| Formula | Space group | Case | Theory | Remark | Result |
|---|---|---|---|---|---|
| tetragonal Ca4As2O(001) contacted by δ-NbN(100) | - | - | ML-r2SCAN+rVV10 with HSE06 band edges | this method failed a lab check | n-SBH 0.4 eV |
| amorphous N56Y28Hf16 oxide | - | - | ML-r2SCAN+rVV10 | a learned potential made the glass | elastic modulus (E) 67 GPa |
| (11-20) Tl3Si26 surface | R3m | - | ML-r2SCAN+rVV10 | - | work function Φ 4.6 eV |
| Ca5Sn2As6 | Pbam | substitutional Li on the Ca site | ML-DD-RSH-CAM | further charges may be stable | ε(0/-) − Ev 0.0 eV |
| YAgZrS4 | Imma | calculated at 300 K | ML-r2SCAN | - | isotopically pure lattice thermal conductivity 1.9 W m-1 K-1 |
| Mg11Ba4SnTe16 | I-42m | - | ML-r2SCAN | - | high-frequency dielectric constant ε∞ (r2SCAN) 6.1 |
| La3CoNb12O36 | P1 | - | ML-r2SCAN | - | bulk modulus 141 GPa |
| SiS | C2 | - | ML-HSE06 | - | predicted energy band gap 1.1 eV |
| amorphous C41Co35Zr24 oxide | - | - | ML-r2SCAN+rVV10 | a learned potential made the glass | energy of formation from the elements -2.5 eV/atom |
| amorphous Si–Mg–O–N (28.7 at.% Si, 10.6 at.% Mg, 46.1 at.% O and 14.6 at.% N) | - | - | ML-r2SCAN+rVV10 | a learned potential made the glass | energy of formation from the elements -2.5 eV/atom |
| As(01-12)/1L Bi2Te3 contact | - | - | ML-r2SCAN+rVV10 with HSE06 band edges | this method failed a lab check | n-SBH -0.5 eV |
| orthorhombic Sc2Te3(001) contacted by orthorhombic Ru2Si(100) | - | - | ML-r2SCAN+rVV10 with HSE06 band edges | this method failed a lab check | n-SBH 0.2 eV |
| chalcopyrite MgGeSb2 | - | substitutional Li on the Mg site | an ML model of the study of a defect (r2SCAN+rVV10, against HSE06's band edges) | further charges may be stable | defect formation energy for a midgap Fermi level, minimized over the allowed atomic chemical potentials 0.4 eV |
| (310) NbZr4 surface | C2/m | - | ML-r2SCAN | - | surface formation energy 1.8 J m-2 |
| CsCu7 | C2/m | single Cs ↔ Cu site swap, charge: 0 | ML-r2SCAN | - | ΔE for site exchange of a nearby atom pair 3.0 eV |
| Cs2AgSbBr6 (cesium silver antimony bromide) | Fm-3m | (110) surface, from the bulk band edges | ML-HSE06 | - | IP 5.7 eV |
| Al alloyed with Li (T = 850 K) | - | - | ML-r2SCAN | - | grain boundary segregation free energy -0.2 eV |
| NiSb2 (nickel diantimonide) | Pa-3 | - | ML-r2SCAN | - | bulk modulus 97 GPa |
| Rb3TaOSe3 | R-3 | - | ML-r2SCAN+rVV10 | - | electron band mass 1.6 m_0 |
| amorphous Al34Mg33Ta22As11 oxide | - | - | ML-r2SCAN | a learned potential made the glass | predicted E_gap (incl. tail states) 3.9 eV |
| SrBaAl4O8 | Imm2 | - | ML-r2SCAN | without LO-TO splitting | ω_max(Γ) 911 cm^-1 |
| SrZn2O3 | P-3m1 | interstitial H, growth conditions giving the lowest defect formation energy | ML-r2SCAN with HSE06 band edges | further charges may be stable | formation energy ΔEf with the Fermi level at the center of the bandgap 0.2 eV |
| Ba7SrZn4O12 | P-1 | - | ML-HSE06 | - | ε_inf 3.7 |
| ZnAs2O4 | P42/mbc | Sb on Zn's site | ML-DD-RSH-CAM | further charges may be stable | ε(+/0) − Ev 4.2 eV |